About these data: all values are estimated by a machine-learned model of the named method and are neither calculated nor measured. Some random noise has been added.

The estimated HSE06 number for the neutral-pair binding energy (positive when the pair is more stable than its separate neutral parts) of Co at an interstitial site paired with the Ba-on-Ge substitution at nearest-neighbour distance in germanium is 2.0 eV.
The estimated r2SCAN data give the segregation energy (final minus initial energy as the dopant leaves the semiconductor interior for the best interface site) for interstitial Co sitting between the MoSi2 film and the Ge(110) surface (remark: an idealized interface) as about -2.3 eV.
Estimated r2SCAN minimum segregation energy (interface minus semiconductor interior, at the most favourable site) for a single Fe interstitial at the interface of Si(001) with an overlayer of TiRu (remark: an idealized interface): about -2.4 eV.
The estimated r2SCAN functional places the interfacial segregation energy for a substitutional Al atom located at the Si(110)/Re boundary (remark: an idealized interface) at -1.5 eV.
Modelling the 1NN complex of Mg at a site normally held by Ge with H on the Ge sublattice in germanium with estimated HSE06, one finds that the pair binding energy (energy of the isolated neutral defects minus that of the neutral pair) is 1.39 eV.
If estimated r2SCAN is used for the Zn interstitial at the interface between RhSi and Si(001) (remark: an idealized interface), the resulting segregation energy (minimum dopant energy over interface sites minus its energy within the semiconductor) is -2.29 eV.
Using estimated r2SCAN, we find that the energy of segregation (dopant at the optimal interface site minus dopant in the semiconductor) for Hf at an interstitial site at the junction of NbB and Si(111) (remark: an idealized interface) is -2.82 eV.
Within the estimated r2SCAN approximation, the dopant segregation energy (positive if the dopant prefers the semiconductor interior to every interface site) for substitutional Mg on the Ge site at the interface of amorphous AlLaO3 on Ge(001) (remark: an idealized interface; a learned potential made the glass) takes the value about -2.05 eV.
Next is a pair of adjacent defects in Ge comprising Al on a host lattice site and substitutional Ta on the Ge site, where estimated HSE06 puts the pairing energy (isolated neutral defects minus neutral pair, positive if bound) at 0.4 eV.
The interstitial detachment energy (cost of moving the added interstitial far from the cluster, all species neutral) obtained with estimated HSE06 for a single C2V defect in silicon after capturing an extra Na atom between lattice sites is 4.1 eV.
Applied to the Au_i defect at the buried interface of CoSi2-covered Ge(001) (remark: an idealized interface), estimated r2SCAN gives the bulk-to-interface segregation energy as -2.65 eV.
Within estimated r2SCAN, the work of separation after relaxation for BiOCl(001) (matlockite structure) coated with Ru(0001), with 7.9 Mg atoms per square nanometre at the boundary (remark: not checked against measurements) comes to 0.6 J/m2.
Based on estimated HSE06, the neutral-pair binding energy for a pair of adjacent defects in monolayer MoS2 comprising the F adatom and the Sn_Mo substitutional defect is estimated at about 1.3 eV.
The estimated HSE06 data give the pair binding energy for a complex of a single Ca atom replacing W and a single Ag adatom at nearest-neighbour separation in monolayer WSe2 (remark: all defects neutral) as about 2.2 eV.
